Output of a DFT surrogate for real and hypothetical materials.

Within ML-r²SCAN+rVV10, NH4AgWO4 (#82) is found to have an electron effective mass in the ab plane of 1.35 m_e.
Within ML-r²SCAN, the (110) surface of La3NbGa4O13 (Cmcm) is found to have an occupied surface-state energy referenced to the valence band top of 0.435 eV.